crystal, functional, remark, result
β-Al0.75In0.25GaO3/β-(Al0.625Ga0.375)2O3 heterojunction on a (001) β-Ga2O3 substrate, an ML model of a dielectric-dependent hybrid + spin-orbit coupling, this method failed a lab check, valence band offset Ev(β-Al0.75In0.25GaO3) − Ev(β-Al1.25Ga0.75O3) 0.2 eV
SrZrO3/Ca0.5Pb0.5SnS3 heterojunction on a (001) LaScO3 substrate, an ML model of a dielectric-dependent hybrid + spin-orbit coupling, this method failed a lab check, valence band offset Ev(SrZrO3) − Ev(Ca0.5Pb0.5SnS3) -0.9 eV